ML-DFT-HSE06 gives BeB2O4 (space group I-4) a ΔEf of -2.58 eV/atom.

ML-HSE06 + SOC gives Si0.5625Ge0.4375/Si0.46875Ge0.53125 on Si0.8125Ge0.1875(110) (remark: this method failed a lab check) a valence band step from Si0.46875Ge0.53125 to Si0.5625Ge0.4375 of -0.10 eV.